Estimated by a model fitted to DFT

1. 3C-SiC, Cd_i diffusion, 2+ charge state: ML-estimated DFT (r2SCAN) migration barrier 2.19 eV